Learned estimates of DFT results for known or invented materials (not simulated directly)

Na3ScIn2S6 in C2/m was studied in ML-r2SCAN + SOC, where its electronic band gap at the r2SCAN+SOC level equals 2.32 eV. Mg3YZn2 in Cmmm was studied in ML-r2SCAN, where its longitudinal wave velocity equals 4.92 km s⁻¹. Within ML-r2SCAN, Sc5Pt2Au5 in C2/m is found to have a spin-orbit-corrected formation energy per atom of -0.95 eV per atom. TiPdCuH in Pmn21 was studied in ML-r2SCAN, where its electronic density of states at the Fermi level N(E_F) equals 0.471 per eV per atom.